Estimates, from a fitted model

For each compound: ML-estimated volume per atom [Å³]; ML-estimated formation enthalpy [eV per atom]; ML-estimated Debye temperature [kelvin]
FeSb4H4O7: 13.4 -1.13 271
MoNiO3: 10.2 -1.69 484
ErO2P2: 15.5 -2.32 367
In2H6S5O11: 12.7 -1.17 280
RhBa2F7: 15.5 -3.28 264
MoRb6As4 (No. 137): 36 -0.50 137
Al2Ta7O15: 11.4 -2.85 456
Tb10B2H15: 13.6 -0.71 367
Ho5ZnS8: 22 -2.15 283
H16PdC4S4O8Br2: 12.1 -0.60 224
Co3CsTe2O6F6 (No. 186): 14.8 -1.89 296
PbCs2Br2Cl2O6: 23 -0.89 142
Hg2Al2MnCs2Se7: 31 -0.95 146
AgH9BrN2O6: 10.1 -0.48 240
Sn6Ti6Y: 20 -0.52 372
Cr2Nd2I: 26 -0.49 203